Surrogate-model predictions

monoclinic hafnium(IV) oxide, lutetium on the hafnium site adjacent to magnesium on the hafnium site; estimated HSE; E_bind ((Lu_{Hf}–Mg_{Hf})′′′ formed from Lu_{Hf}′ + Mg_{Hf}′′, positive means attraction): -0.33 eV
wurtzite gallium mononitride (P63mc, hexagonal), carbon on the nitrogen site adjacent to the fluorine interstitial; ML-estimated HSE; E_bind ((C_{N}–F_{i})× formed from C_{N}× + F_{i}×, positive means attraction): 1.78 eV
4H-carborundum, iron on the carbon site adjacent to the hydrogen interstitial; ML-HSE; E_bind ((Fe_{C}–H_{i})× formed from Fe_{C}′ + H_{i}•, positive means attraction): 1.91 eV
alpha-quartz SiO2 (P3221), B on Si's site next to Li on Si's site; surrogate HSE; E_bind ((B_{Si}–Li_{Si})× formed from B_{Si}× + Li_{Si}×, positive means attraction): 2.37 eV